Estimates from a network trained on simulations for materials that may not exist (not calculations).

Calculations on Fe<sub>2</sub>S<sub>2</sub>F<sub>3</sub> (P-1, no. 2) with ML-r2SCAN+U yield a conduction-band effective mass of 5.6 m_0. With ML-DFT (r2SCAN), we obtain for Ba<sub>8</sub>Bi<sub>15</sub>AsO<sub>48</sub> (P312, no. 149) a predicted band gap of 1.71 eV. Calculations on PuSbSeBr (R-3m) with ML-r2SCAN+rVV10 yield a shear modulus G of 11.6 GPa. With ML-r2SCAN+rVV10, we obtain for the Td-MoTe<sub>2</sub>–ML SnSe<sub>2</sub> interface an unrelaxed work of separation W<sub>sep</sub> of 0.26 J m-2.